Machine-learning estimates, not calculations

According to ML-predicted r²SCAN+rVV10, a B6O (10-11) (R-3m)/AlGaN2 (010) (Pmc21) [wurtzite (10-10)] junction has an ideal work of separation of 2.49 J m-2.

According to ML-predicted r²SCAN+rVV10, P6/mmm YB2(11-20) on Ibam SiSe2(010) (remark: this method failed a lab check: work of separation) has an ideal work of separation of 0.95 J m-2.

At the ML-predicted r²SCAN+rVV10 level, an YPt2 (111) (Fd-3m)/IrO2 (101) (P42/mnm) junction shows an ideal work of separation of 4.39 J m-2.

According to ML-predicted r²SCAN+rVV10, a LuS (100) (Fm-3m)/ThRh3 (100) (Pm-3m) junction has an ideal work of separation of 3.28 J m-2.

At the ML-predicted r²SCAN+rVV10 level, Fm-3m Ag(110) on Pm-3m Ti3InN(100) shows an ideal work of separation of 2.23 J m-2.

According to ML-predicted r²SCAN+rVV10, a WC (10-10) (P-6m2)/PdSb2 (100) (Pa-3) junction has an ideal work of separation of 1.82 J m-2.

According to ML-predicted r²SCAN+rVV10, a Cr3C (010) (Pnma)/NiSi (001) (Pnma) junction has an ideal work of separation of 5 J m-2.

At the ML-predicted r²SCAN+rVV10 level, P63/mmc Ti(0001) on F-43m AlP(111)B (remark: this method failed a lab check: work of separation) shows an ideal work of separation of 3.7 J m-2.